Estimated by a model fitted to DFT

compound & symmetry & system & method & remark & result \\
\hline
aluminum nitride & - & Ge$_{\mathrm{Al}}$-Mn$_{\mathrm{Al}}$ associate & estimated HSE06 & shallow levels aren't counted & (+2/+1) charge transition level below the CBM 4.8 eV \\
monoclinic hafnium oxide & P2$_1$/c, no. 14 & P$_{\mathrm{Hf}}$-N$_{\mathrm{i}}$ associate & surrogate HSE06 & - & E$_{bind}$ (P$_{\mathrm{Hf}}$′ + N$_{\mathrm{i}}$′′′ → (P$_{\mathrm{Hf}}$–N$_{\mathrm{i}}$)′′′′, energy cost of separating the pair) 0.73 eV \\
α-Al2O3 & R-3c & Ti on Al's site next to interstitial C & surrogate HSE06 & shallow levels aren't counted & (-2/-3) charge transition level above the VBM 7.36 eV \\
4H-SiC & P63mc & interstitial H next to interstitial Mn & estimated HSE06 & - & E$_{bind}$ (H$_{\mathrm{i}}$′ + Mn$_{\mathrm{i}}^{×}$ → (H$_{\mathrm{i}}$–Mn$_{\mathrm{i}}$)′, energy cost of separating the pair) 0.74 eV \\
monoclinic zirconia & P2$_1$/c, no. 14 & Ge$_{\mathrm{Zr}}$-In$_{\mathrm{Zr}}$ associate & ML-predicted HSE06 & - & E$_{bind}$ (Ge$_{\mathrm{Zr}}^{×}$ + In$_{\mathrm{Zr}}$′ → (Ge$_{\mathrm{Zr}}$–In$_{\mathrm{Zr}}$)′, energy cost of separating the pair) 0.2 eV \\
germanium & - & Ag$_{\mathrm{Ge}}$-N$_{\mathrm{Ge}}$ associate & ML-estimated HSE06 & shallow levels aren't counted & (-1/-2) charge transition level above the VBM 0.72 eV \\
silicon & - & Pd$_{\mathrm{Si}}$-Mn$_{\mathrm{i}}$ associate & ML-HSE06 & - & E$_{bind}$ (neutral pair from neutral constituents, energy cost of separating the pair) 1.56 eV \\
zinc oxide & - & Li$_{\mathrm{i}}$-Ni$_{\mathrm{i}}$ associate & ML-predicted HSE06 & shallow levels aren't counted & (+2/+1) charge transition level above the VBM 1.72 eV \\
ordered Hf$_{0.5}$Zr$_{0.5}$O$_2$ & Pc, no. 7 & Li$_{\mathrm{Zr}}$-Se$_{\mathrm{O}}$ associate, long-range-ordered alloy & estimated HSE06 & - & E$_{bind}$ (Li$_{\mathrm{Zr}}$′ + Se$_{\mathrm{O}}^{••}$ → (Li$_{\mathrm{Zr}}$–Se$_{\mathrm{O}}$)$^{•}$, energy cost of separating the pair) 3.97 eV \\
indium oxide & Ia$\bar{3}$, no. 206 & migration of the Ga interstitial, bixbyite, q=+3 & ML-estimated r²SCAN & - & migration barrier 1.05 eV \\
gallium arsenide & - & Hf$_{\mathrm{Ga}}$-Te$_{\mathrm{As}}$ associate & ML-predicted HSE06 & - & E$_{bind}$ (Hf$_{\mathrm{Ga}}^{•}$ + Te$_{\mathrm{As}}^{•}$ → (Hf$_{\mathrm{Ga}}$–Te$_{\mathrm{As}}$)$^{••}$, energy cost of separating the pair) -0.36 eV \\
monoclinic gallium oxide & - & N$_{\mathrm{O}}$-Nb$_{\mathrm{Ga}}$ associate & ML-HSE06 & shallow levels aren't counted & (+3/+1) charge transition level below the CBM 3.22 eV \\
gallium antimonide & - & vacancy-mediated Hf diffusion on the Ga sublattice, q=-1 & ML-predicted r²SCAN & - & migration barrier 1.83 eV \\
c-boron nitride & - & W$_{\mathrm{B}}$-Na$_{\mathrm{i}}$ associate & ML-estimated HSE06 & - & E$_{bind}$ (E$_F$ at the CBM, energy cost of separating the pair) 2.31 eV \\
gallium nitride & - & S$_{\mathrm{N}}$-Zr$_{\mathrm{Ga}}$ associate & surrogate HSE06 & - & E$_{bind}$ (neutral pair from neutral constituents, energy cost of separating the pair) -0.73 eV \\
A-type lanthanum oxide & - & V$_{\mathrm{O}}$-Cr$_{\mathrm{i}}$ associate & ML-HSE06 & - & E$_{bind}$ (E$_F$ at the CBM, energy cost of separating the pair) 0.82 eV \\
indium phosphide & - & Ge$_{\mathrm{In}}$-S$_{\mathrm{P}}$ associate & estimated HSE06 & - & E$_{bind}$ (Ge$_{\mathrm{In}}^{•}$ + S$_{\mathrm{P}}^{•}$ + 2 e⁻ → (Ge$_{\mathrm{In}}$–S$_{\mathrm{P}}$)$^{×}$, energy cost of separating the pair) -0.26 eV \\
2H-MoS2 & P63/mmc & B on Mo's site next to Ta on Mo's site & surrogate HSE06 & - & E$_{bind}$ (E$_F$ at the VBM, energy cost of separating the pair) 0.42 eV \\
cubic yttrium oxide & - & S$_{\mathrm{O}}$-F$_{\mathrm{i}}$ associate & surrogate HSE06 & - & E$_{bind}$ (S$_{\mathrm{O}}^{••}$ + F$_{\mathrm{i}}^{×}$ → (S$_{\mathrm{O}}$–F$_{\mathrm{i}}$)$^{••}$, energy cost of separating the pair) 2.08 eV \\
CuAu-type In$_{0.5}$Ga$_{0.5}$As & - & V$_{\mathrm{Ga}}$-V$_{\mathrm{In}}$ associate, long-range-ordered alloy & estimated HSE06 & - & E$_{bind}$ (E$_F$ at midgap, energy cost of separating the pair) 0.89 eV \\
alpha-quartz silica & - & F$_{\mathrm{i}}$-K$_{\mathrm{i}}$ associate & ML-predicted HSE06 & shallow levels aren't counted & (0/-2) charge transition level above the VBM 7.41 eV \\
fluorite calcium fluoride & - & Cl$_{\mathrm{F}}$-O$_{\mathrm{F}}$ associate & ML-estimated HSE06 & - & E$_{bind}$ (Cl$_{\mathrm{F}}^{×}$ + O$_{\mathrm{F}}$′ → (Cl$_{\mathrm{F}}$–O$_{\mathrm{F}}$)′, energy cost of separating the pair) 0.42 eV \\
hexagonal germanium dioxide & - & Si$_{\mathrm{Ge}}$-Y$_{\mathrm{Ge}}$ associate & surrogate HSE06 & - & E$_{bind}$ (Si$_{\mathrm{Ge}}^{×}$ + Y$_{\mathrm{Ge}}^{•}$ → (Si$_{\mathrm{Ge}}$–Y$_{\mathrm{Ge}}$)$^{•}$, energy cost of separating the pair) 0.48 eV \\
2H-WSe2 & P63/mmc & As on W's site next to Mo on W's site & ML-predicted HSE06 & - & E$_{bind}$ (neutral pair from neutral constituents, energy cost of separating the pair) -0.12 eV \\